Surrogate-model predictions

ML-predicted r2SCAN+rVV10 run on Fm-3m ZrC(100) on P63/m Nb3S4(10-10) finished: ideal work of separation = 1.8 J m⁻²
ML-predicted r2SCAN+rVV10 run on RuAl(110) deposited on CdZnTe2(100) [zincblende (110)] (remark: this method failed a lab check: work of separation) finished: ideal work of separation = 1.6 J m⁻²
ML-predicted r2SCAN+rVV10 run on Ca(110) deposited on Ti(10-11) finished: ideal work of separation = 1.8 J m⁻²
ML-predicted r2SCAN+rVV10 run on tetragonal YSi2(001) deposited on Gd2BiO2(001) finished: ideal work of separation = 2.3 J m⁻²
ML-predicted r2SCAN+rVV10 run on K3As(0001) deposited on Li2PdO2(011) finished: ideal work of separation = 0.7 J m⁻²
ML-predicted r2SCAN+rVV10 run on Ni(111)/corundum-type Ga2O3(11−20) stack (remark: this method failed a lab check: a work of adhesion's change between two substrates) finished: ideal work of separation = 1.6 J m⁻²
ML-predicted r2SCAN+rVV10 run on Pt(110) deposited on trigonal SiO2(10-10) (remark: this method failed a lab check: work of separation) finished: ideal work of separation = 2.3 J m⁻²
ML-predicted r2SCAN+rVV10 run on LaPb3(110) deposited on Mo3Al2C(100) finished: ideal work of separation = 2.3 J m⁻²
ML-predicted r2SCAN+rVV10 run on TiB2(10-12) deposited on Cr5B3(112) finished: ideal work of separation = 5 J m⁻²
ML-predicted r2SCAN+rVV10 run on Cd(0001)/LaGaO3(120) stack (remark: this method failed a lab check: a work of adhesion's change between two substrates) finished: ideal work of separation = 0.6 J m⁻²
ML-predicted r2SCAN+rVV10 run on MgSiN2(010) deposited on LaGaO3(110) finished: ideal work of separation = 1.8 J m⁻²
ML-predicted r2SCAN+rVV10 run on Co2AlSi2(01-11) deposited on Si(100) (remark: this method failed a lab check: work of separation) finished: ideal work of separation = 2.5 J m⁻²
ML-predicted r2SCAN+rVV10 run on R-3m KLaTe2(01-12) on F-43m InP(111)A finished: ideal work of separation = 0.8 J m⁻²
ML-predicted r2SCAN+rVV10 run on P4/mmm Sr2Nb5O9(001) on R-3m MoB2(10-11) finished: ideal work of separation = 2.2 J m⁻²
ML-predicted r2SCAN+rVV10 run on Ag2F(10-10) deposited on SrHg(100) finished: ideal work of separation = 3.3 J m⁻²
ML-predicted r2SCAN+rVV10 run on CuPd(110)/LaGaO3(100) stack (remark: this method failed a lab check: a work of adhesion's change between two substrates) finished: ideal work of separation = 1.5 J m⁻²